Learned estimates of DFT results for known or invented materials (not first-principles results)

a-Si63Ge33Hf4 by ML-r2SCAN+rVV10 (remark: a learned potential made the glass) -> average bond length d_avg 2.49 angstrom
Si-Ca-O-N glass (cation ratio Si:Ca = 74:26, N/(N+O) = 0.37) by ML-r2SCAN+rVV10 (remark: a learned potential made the glass) -> average bond length d_avg 1.95 angstrom